Surrogate-model predictions for materials that may not exist:

At the ML-r2SCAN level, Mg2Er on 3C-SiC(110) shows an interfacial energy γ of 1.32 J/m2.
According to ML-r2SCAN, KCuIn2O4 (P21/m) has a shear modulus μ of 39.3 GPa.
At the ML-r2SCAN level, non-crystalline Al₀.₄₇Ta₀.₂₈Si₀.₂₅O₁.₉₀₅ (remark: a learned potential made the glass) shows a formation energy per atom of -3.01 eV atom⁻¹.
At the ML-r2SCAN level, a film of TiPt₈ on ZnO (10-10) shows an interfacial energy γ of 0.96 J/m2.
At the ML-RPBE level, the (100) surface of Sc6Rh5In (Immm) shows a RPBE-calculated hydrogen adsorption energy ΔE_H* of -0.75 eV.
According to ML-r2SCAN with HSE06's shift, non-crystalline Ba₀.₆₈Al₀.₃₂O₁.₁₆ (remark: a learned potential made the glass; this method failed a lab check) has a predicted Tauc bandgap Eg of 4.32 eV.
According to ML-r2SCAN, non-crystalline Si₀.₅₃P₀.₂₈Ba₀.₁₉O₁.₉₅ (remark: a learned potential made the glass) has a static dielectric constant of 6.08.
According to ML-r2SCAN, ordered Mg₃AlSiTe₂.₅Se₁.₅ (C2) has a formation energy from the elements of -0.86 eV atom⁻¹.
According to ML-r2SCAN+rVV10, As2 Br9 Tl3 (Cm) has a bulk modulus of 17.5 GPa.
At the ML-r2SCAN level, the (110) Au3 Bi4 Er3 surface (I-43d) shows a surface energy per unit area of 0.86 J/m2.
According to ML-HSEsol, PbCd8Hg3Se12 (P1) has a formation energy from the elements of -0.56 eV atom⁻¹.
According to ML-r2SCAN+rVV10, Ag (001) deposited on Li-terminated LiAlO₂ (101) (γ-LiAlO2 type) (remark: this method failed a lab check) has a work of separation of 0.55 J/m2.
At the ML-r2SCAN level, non-crystalline Si₀.₉₇Hf₀.₀₃O₂ (remark: a learned potential made the glass) shows a static dielectric constant of 3.93.
At the ML-r2SCAN level, W3Ni on amorphous SiO2 (remark: a learned potential made the glass; this method failed a lab check) shows an effective work function of 4.24 eV.
According to ML-r2SCAN, the MgAl/a-HfO₂ interface (remark: a learned potential made the glass) has a work of separation with slabs frozen at the interface geometry of 2.03 J/m2.
At the ML-r2SCANh level, TiHg3N6O20 (C2/c) shows a formation energy from the elements of -0.60 eV atom⁻¹.
At the ML-DD-r2SCANH with spin-orbit coupling level, Ca2 Cu2 Te3 (P-3m1) shows a predicted energy gap of 1.64 eV.
According to ML-r2SCAN and HSE06, VC₁₀O₆N₃H₈ (C2) has a total (electronic + ionic) dielectric constant of 4.47.
According to ML-HSE06, Ag₂NiAlF₇ weberite has a predicted energy gap of 3.86 eV.
At the ML-r2SCAN level, Y3RuNb (C2/m) shows a formation energy from the elements of -0.11 eV atom⁻¹.
According to ML-r2SCAN, Sr solute in hcp Co at 550 K has a grain boundary segregation free energy of -1.87 eV.
At the ML-r2SCAN+rVV10 level, PaH₄C₆N₃Cl₅ (Cmc2₁) (at 300 K) shows a κ_lat without phonon-isotope scattering of 1.13 W/(m·K).
According to ML-r2SCAN+rVV10 with HSE06 band edges, a film of fcc Cu (100) on cubic Rb₂O (110), coincidence cell 3 (remark: this method failed a lab check) has an electron barrier height of 1.05 eV.
At the ML-r2SCAN+rVV10 level, Al1 As1 Te1 Zn1 (Pmn2₁) shows a shear modulus μ of 33.6 GPa.
At the ML model of a learned potential level, non-crystalline Si₀.₅₁Mg₀.₃₃Al₀.₁₆O₁.₅₉ shows a mass density of 2.54 g/cm3.
At the ML-r2SCAN+rVV10 level, RuAl (110) deposited on VB (111) (CrB type) (remark: this method failed a lab check) shows a work of separation of 4.73 J/m2.
At the ML-r2SCAN level, As2 Cs3 K1 O5 (Cm) shows a hole effective mass mp* of 3.7 mₑ.
At the ML-r2SCAN level, Al2 Au2 Ca1 (P4/nmm) shows a predicted energy gap of 0.00 eV.
At the ML-r2SCAN level, SrV2O6 (C222) shows a high-frequency dielectric constant of 3.58.
At the ML-r2SCAN0 level, F5 Ho1 Na2 (C222) shows a high-frequency dielectric constant of 1.93.
According to ML-r2SCAN+rVV10, Na4(AlH4)3Cl (P2/c) has a predicted energy gap of 4.35 eV.
According to ML-HSE06 + SOC, a GaAs₀.₀₆₂₅Sb₀.₉₃₇₅/In₀.₁₈₇₅Al₀.₈₁₂₅Sb heterostructure, pseudomorphic on In₀.₇₅Al₀.₂₅As(001) (remark: this method failed a lab check) has a band offset CBM(second layer) − CBM(first layer) of 0.19 eV.